Machine-learning estimates, not calculations

With surrogate HSE06, we obtain for the Lu_Hf substitutional defect immediately neighbouring a single N interstitial in baddeleyite-type HfO2 a binding energy of the complex formed via Lu_Hf(-1) + N_i(0) → Lu_Hf–N_i(-1) of 0.23 eV. With ML-predicted HSE06, we obtain for O on Si's site next to interstitial Cu in hafnon (HfSiO4) (remark: shallow levels aren't counted) an energy of the 0/-1 transition above the valence band top of 3.83 eV. With estimated HSE06, we obtain for interstitial F beside Li substituting for Ga in β-Ga2O3 a binding energy (positive if they attract) (Li_Ga(-2) + F_i(-1) → Li_Ga–F_i(-3)) of -0.35 eV. With estimated HSE06, we obtain for the V_O-Na_i complex in α-Al2O3 a reaction energy gain for v_O(0) + Na_i(-1) → v_O–Na_i(-1) of 2.51 eV. Calculations on mobile interstitial S, q = 0 in zinc-blende GaP with surrogate HSE06 yield a migration barrier of 1.09 eV. Calculations on the F_O-Ge_Sc pair in cubic Sc2O3 [Ia-3] with estimated HSE06 yield an association energy for F_O(-1) + Ge_Sc(-1) → F_O–Ge_Sc(-2) of 1.1 eV. Calculations on a complex of calcium substituting for tungsten and zirconium at a tungsten site in 2H-WSe2 with ML-predicted HSE06 yield a binding energy with pair and constituents neutral of 0.91 eV. With estimated HSE06, we obtain for N on the As sublattice directly beside one F atom in place of a host As atom in zinc-blende GaAs a binding energy (positive if they attract) (Fermi level at the conduction band's bottom) of 0.46 eV. With ML-estimated HSE06, we obtain for a Ta_Ga substitution next to a Ga_i interstitial in wurtzite GaN (remark: shallow levels aren't counted) a +3/+2 level relative to the VBM of 2 eV. Calculations on an empty Ge lattice site immediately neighbouring the Cu-on-Ge substitution in germanium with ML-estimated HSE06 yield a pair binding energy for a Fermi level at the valence band's top of 1.59 eV. With ML-predicted HSE06, we obtain for the first-neighbour pair formed by an extra Li atom between lattice sites and a vacancy on the O sublattice in rutile SnO2 (remark: shallow levels aren't counted) a ε(+3/+1) above the valence band maximum of 1.97 eV. Calculations on the Cu interstitial carrying total charge +2 in YF3 [Pnma] (orthorhombic) with ML-HSE06 yield an activation energy for migration of 1.4 eV. With surrogate HSE06, we obtain for Ga substituting for Zr paired with an O atom at an interstitial site in HfZrO4 [Pc] (an ordered alloy) a complex binding energy, Ga_Zr(-1) + O_i(+2) → Ga_Zr–O_i(+1) of 1.12 eV. Calculations on O occupying one C site directly beside a single Be interstitial in diamond with ML-HSE06 yield a binding energy (positive if they attract) (between neutral defects) of 3.77 eV. With ML-predicted HSE06, we obtain for Ga in place of one Si atom beside Al replacing a Si atom in diamond cubic Si (remark: shallow levels aren't counted) a (-1/-2) level measured from the valence band maximum of 0.85 eV. Calculations on the nearest-neighbour configuration of one O atom in an interstitial position and one Te atom in place of a host O atom in monoclinic ZrO2 with ML-HSE06 (remark: shallow levels aren't counted) yield a +4/+2 level relative to the VBM of 1.32 eV.